Estimates for ideal, clean interfaces

film of HfGe2 (010) (Cmcm) on YRh2 (100) (Fd-3m) by ML-predicted r2SCAN+rVV10 -> work of separation 3.64 J/m²
film of Sr4As2O (110) (I4/mmm) on InSe (0001) (P-6m2) by ML-predicted r2SCAN+rVV10 -> work of separation 0.45 J/m²
Im-3m Ta(100) on P-421c Pd4S(110) by ML-predicted r2SCAN+rVV10 -> work of separation 5.21 J/m²
Pm-3m TmAu(111) on Fm-3m DyH2(111) by ML-predicted r2SCAN+rVV10 -> work of separation 1.73 J/m²
film of IrGe (011) (Pnma) on NbAs (001) (I41md) by ML-predicted r2SCAN+rVV10 -> work of separation 4.1 J/m²
P-6m2 ZrTe(10-11) on I-42d CdSnAs2(110) by ML-predicted r2SCAN+rVV10 (remark: this method failed a lab check: work of separation) -> work of separation 1.68 J/m²
film of LaGa2 (0001) (P6/mmm) on CoGa3 (111) (P42/mnm) by ML-predicted r2SCAN+rVV10 -> work of separation 2.58 J/m²
film of Nb5Ge3 (110) (I4/mcm) on Sn (110) (I41/amd) by ML-predicted r2SCAN+rVV10 -> work of separation 2.62 J/m²